Calculated results with some random noise added

* SiO2, S_O + V_O complex in charge state 0, α-quartz: approximate HSE06 (remark: At the highest saddle the closed shell isn't the lowest electronic state) kinetic barrier to long-range diffusion (along [0 0 1]) 5.24 eV
* ZrO2, La substituting Zr and migrating via a Zr vacancy [-5], tetragonal: approximate r2SCAN (remark: r2SCAN's barrier changed by -3.96 eV from the smaller supercell to the larger, so it may not be converged in the cell's size; With this defect the whole of the smaller supercell can distort from the tetragonal structure, and fall in r2SCAN by 1.0 eV; The lowest form's or the saddle's largest moves, in the smaller cell and then in HSE06, add up to over 0.8 Å, so HSE06's value is less sure) migration barrier (in all three dimensions) 2.72 eV